Estimates from a network trained on simulations.

When LuAsO<sub>3</sub> (P2<sub>1</sub>, monoclinic) is calculated with ML-HSEsol, the predicted VBM–CBM gap is 4.59 eV.
We ran ML-HSE06 on Ce<sub>2</sub>SrBa<sub>3</sub>H<sub>2</sub>O<sub>12</sub> (P-1, triclinic) and found that its predicted VBM–CBM gap is 3.50 eV.
When Sb<sub>14</sub>B<sub>19</sub>N<sub>19</sub>Se<sub>14</sub>S<sub>7</sub> (P3, trigonal) is calculated with ML-HSE06, the predicted VBM–CBM gap is 1.41 eV.
When GdSnO4 (P6/m) is calculated with ML-HSE06, the predicted VBM–CBM gap is 2.58 eV.